Output of a DFT surrogate (not calculations).

* Sc2Cr3O12 (P21/c), (001) surface: ML-r2SCAN+U+rVV10 IP 8.69 eV
* potassium mercury aluminum telluride (KHg₂AlTe₄) (P3₁21, no. 152), (0001) slab: ML-r2SCAN meta-GGA IP 4.75 eV
* RbInGe₂O₆(110) slab (C2/c, no. 15): ML-r2SCAN+rVV10 IP 6.60 eV
* Nb₂PS₁₀(001) slab (P2₁2₁2, no. 18): ML-r2SCAN meta-GGA IP 5.65 eV
* Ca₆Mg₄Br₅N₅(10-1) slab (P2₁, no. 4): ML-r2SCAN meta-GGA IP 3.83 eV
* GeSiS₃(100) slab (P2₁/c, no. 14): ML-r2SCAN+rVV10 IP 6.10 eV
* AlHgPSe₂S₃(001) slab (P-1, no. 2): ML-r2SCAN meta-GGA IP 6.21 eV
* bismuth gold sulfide (BiAuS₂) (R-3m, no. 166), (10-11) slab: ML-r2SCAN+rVV10 IP 5.07 eV
* Fr4CaCdPo4 (I222), (110) surface: ML-r2SCAN+rVV10 IP 3.67 eV
* ZnInPS (Pmn21), (010) surface: ML-r2SCAN meta-GGA IP 5.55 eV
* C (P3121), (10-10) surface: ML-r2SCAN+rVV10 IP 5.85 eV
* lead tin selenide (Pb₃₁SnSe₃₂) (Pm-3m, no. 221), (310) slab: ML-r2SCAN+rVV10 IP 4.58 eV
* manganese tungsten oxide (Mn₃WO₈) (P-3m1, no. 164), (10-12) slab: ML-r2SCAN meta-GGA IP 6.25 eV
* cesium oxide (Cs₂O) (Fm-3m, no. 225), (111) slab: ML-r2SCAN meta-GGA IP 1.51 eV
* Mg₂YSbN₄(010) slab (Pmn2₁, no. 31): ML-r2SCAN+rVV10 IP 4.87 eV
* calcium indium selenide (CaIn₂Se₄) (R-3m, no. 166), (0001) slab: ML-r2SCAN+rVV10 IP 5.46 eV
* Ca2ZrSi(BO3)4 (R-3), (10-14) surface: ML-r2SCAN meta-GGA IP 6.67 eV
* Ba5Si4S13 (I4/mmm), (001) surface: ML-r2SCAN+rVV10 IP 5.16 eV
* dysprosium tantalum oxide (DyTaO₄) (I4₁/a, no. 88), (110) slab: ML-r2SCAN meta-GGA (remark: 4f levels left out) IP 6.63 eV
* iron zirconium tantalum oxide (FeZrTaO₆) (P4₂nm, no. 102), (110) slab: ML-r2SCAN meta-GGA IP 7.19 eV
* SnGeS₃(101) slab (Pnma, no. 62): ML-r2SCAN meta-GGA IP 5.39 eV
* monoclinic Y₂WO₆(013) slab: ML-r2SCAN+rVV10 IP 6.66 eV
* NaCaSb (Pnma), (210) surface: ML-r2SCAN meta-GGA IP 4.19 eV
* strontium tin oxide (Sr₂SnO₄) (Pbam, no. 55), (111) slab: ML-r2SCAN meta-GGA IP 4.45 eV